A fitted model's guesses for possibly hypothetical materials (not first-principles results):

Calculations on La4Ge3 (I-43d) with ML-DFT (r2SCAN) yield an absorptive part of the interband relative permittivity at 1 eV of 25.5.
Calculations on TaInAl2 (I-4m2) with ML-DFT (r2SCAN) yield an absorptive part of the interband relative permittivity at 1 eV of 12.0.
Calculations on Y9Ti2Ge6Sb6 (P4/mbm) with ML-DFT (r2SCAN) yield an absorptive part of the interband relative permittivity at 1 eV of 22.0.
Calculations on UCoC2 (P4/nmm) with ML-DFT (r2SCAN) yield an absorptive part of the interband relative permittivity at 1 eV of 37.9.
Calculations on Ta2CaP (P3121) with ML-DFT (r2SCAN) yield an absorptive part of the interband relative permittivity at 1 eV of 27.3.
Calculations on ordered Hf0.5Ti0.5Si (Pmn21) with ML-DFT (r2SCAN) yield an absorptive part of the interband relative permittivity at 1 eV of 40.2.
Calculations on Cu2TiGa (P4/mmm) with ML-DFT (r2SCAN) yield an absorptive part of the interband relative permittivity at 1 eV of 24.5.
With ML-DFT (r2SCAN), we obtain for La2Y2Hf9Sc9Ti2 (P-1) an absorptive part of the interband relative permittivity at 1 eV of 39.0.
Calculations on Ba3Sn4Sb4 (Immm) with ML-r²SCAN+rVV10 yield an absorptive part of the interband relative permittivity at 1 eV of 22.5.
With ML-DFT (r2SCAN), we obtain for CaPtIn2 (Cmc21) an absorptive part of the interband relative permittivity at 1 eV of 29.4.
Calculations on Mn3RuPt12 (Cm) with ML-DFT (r2SCAN) yield an absorptive part of the interband relative permittivity at 1 eV of 59.
Calculations on YMgPd (Pnma) with ML-DFT (r2SCAN) yield an absorptive part of the interband relative permittivity at 1 eV of 37.6.
Calculations on Sr2YAs4Al3 (P-4m2) with ML-DFT (r2SCAN) yield an absorptive part of the interband relative permittivity at 1 eV of 9.0.
With ML-DFT (r2SCAN), we obtain for Sr4Ir4Ta (P42/n) an absorptive part of the interband relative permittivity at 1 eV of 19.6.
Calculations on Cu4Si12Bi7Pd16O (P-4m2) with ML-DFT (r2SCAN) yield an absorptive part of the interband relative permittivity at 1 eV of 35.0.
Calculations on ZnIn2GeIr2Rh8 (C2/m) with ML-DFT (r2SCAN) yield an absorptive part of the interband relative permittivity at 1 eV of 61.